TlBaF3 in P2_1/m / ML-r²SCAN+rVV10 shifted to the HSE06 gap / zero-frequency electronic birefringence Δn(0): 0.037
La4N2S3 in C2/m / ML-r²SCAN shifted to the HSE06 gap / zero-frequency electronic birefringence Δn(0): 0.047
Ca3H5Br in Cmcm / ML-r²SCAN shifted to the HSE06 gap / zero-frequency electronic birefringence Δn(0): 0.027
CsBe2B3O7 in C2/c / ML-r²SCAN shifted to the HSE06 gap / zero-frequency electronic birefringence Δn(0): 0.061
Na2CaO2 in P21/c / ML-r²SCAN shifted to the HSE06 gap / zero-frequency electronic birefringence Δn(0): 0.0133
InF3 in P-1 / ML-r²SCAN+U+rVV10 shifted to the HSE06 gap / zero-frequency electronic birefringence Δn(0): 0.0095
Gd4Nb3Zn8SbO24 in C2/c / ML-r²SCAN+U shifted to the HSE06 gap / zero-frequency electronic birefringence Δn(0): 0.032
K6Pu3H12Br2Cl4 in C2/m / ML-r²SCAN+rVV10 shifted to the HSE06 gap / zero-frequency electronic birefringence Δn(0): 0.142